However they are worded, all statements below give machine-learned estimates of the named method's results, not calculations or measurements. Some random noise has been added.

For a vacancy with two C and one Bi on neighbouring lattice sites in Si (Fd-3m), estimated HSE06 gives the total complex binding energy (summed formation energies of the neutral constituents minus that of the neutral cluster) as about 3.04 eV.
This section concerns Br at a site normally held by Se with Bi substituting for W as its nearest neighbour in monolayer WSe2, whose neutral binding energy (referenced to the two isolated neutral defects, positive if pairing is favoured) in estimated HSE06 is 2.25 eV.
In the case of a defect pair in ZnO with one La atom in place of a host Zn atom next to Cl at an interstitial site, the binding energy (separated minus paired, all defects neutral) from estimated HSE06 is 2.9 eV.
For the neutral-state binding energy for one Pd atom in an interstitial position as a nearest neighbour of the Ta-on-Zr substitution in ZrO2 (P21/c), the estimated HSE06 value is 0.6 eV.
For the relaxed film-substrate work of separation for Ba(110) bonded to tungsten carbide-type MoC(10-10) with 4.7 atoms/nm² of B in between (remark: this method has passed no lab check, and failed one on pairs that react), the estimated r2SCAN+rVV10 value is 3.03 J/m².
Here the best-site segregation energy for interstitial O at the interface of Zr3Cu4Si2 (relaxed from COD 1539121) on Si(110) (remark: an idealized interface) is given by estimated r2SCAN as -1.48 eV.
